# Values estimated by a neural network for real and hypothetical materials (not simulated directly)

Within ML-HSE06 + spin-orbit coupling, In0.125Ga0.875Sb/InAs0.25P0.375Sb0.375 on AlAs0.25Sb0.75(110) (remark: this method failed a lab check) is found to have a valence band step from InAs0.25P0.375Sb0.375 to In0.125Ga0.875Sb of 0.4 eV.
Within ML-HSE06 + spin-orbit coupling, the junction between In0.5Ga0.5As and In0.25Al0.0625Ga0.6875As, coherently strained to (001)-oriented In0.5625Ga0.4375As (remark: this method failed a lab check) is found to have a valence band step from In0.25Al0.0625Ga0.6875As to In0.5Ga0.5As of -0.1 eV.